Rough figures, taken from calculations and perturbed at random.

As for C on O's site next to Ga on Si's site in α-quartz SiO2 (P3221) (remark: C_O–Ga_Si(+3) can rearrange into a lower defect; C_O–Ga_Si(+3) may not be converged; C_O–Ga_Si(+1) has rearranged away from the named sites; C_O–Ga_Si can rearrange into a lower defect; the host may rearrange around C_O–Ga_Si(+3)), the (+3/+1) CTL below the CBM with approximate DFT-HSE06 comes out at about 6.8 eV.
If approximate DFT-HSE06 is used for Mg on Si's site next to Sc on Si's site in 4H-SiC (P63mc), the resulting (0/−1) CTL below the CBM is about 2.4 eV.
The approximate DFT-HSE06 result for the (+5/+3) CTL below the CBM of Li on Zn's site next to S on O's site in wurtzite ZnO (P63mc) (remark: Li_Zn–S_O(+5) can rearrange into a lower defect; Li_Zn–S_O(+5) may not be converged; Li_Zn–S_O(+3) has rearranged away from the named sites; Li_Zn–S_O(+3) may not be converged) is about 2.3 eV.
At the approximate DFT-HSE06 level, the (+2/+1) CTL below the CBM for the vacancy-hafnium pair (VO–HfAl) in alpha-alumina is 4.61 eV.
Method: approximate DFT-HSE06; property: (−1/−2) CTL below the CBM; structure: the nitrogen-silver pair (NO–AgZn) in zincite (zinc oxide) (remark: at or just beyond a band edge in HSE06); value: about -0.2 eV.
The approximate DFT-HSE06 functional places the (+1/0) CTL below the CBM for a nitrogen–aluminum divacancy (VN–VAl) in 2H-aluminum nitride at 3.9 eV.
According to approximate DFT-HSE06, the (0/−1) CTL below the CBM for B on Si's site next to B on Si's site in 4H-SiC (P63mc) equals 1.85 eV.
For the (−1/−3) CTL below the CBM of the nitrogen-carbon pair (NO–CO) in orthorhombic hafnium oxide (No. 29), approximate DFT-HSE06 yields about 2.40 eV.
Approximate DFT-HSE06 puts the (+3/+2) CTL below the CBM for the gallium-carbon pair (GaIn–CO) in bixbyite indium oxide (No. 206) at about -0.19 eV.
We consider the zirconium-strontium pair (ZrHf–SrHf) in baddeleyite-type hafnium oxide, for which the approximate DFT-HSE06 (0/−1) CTL below the CBM is about 4.70 eV.
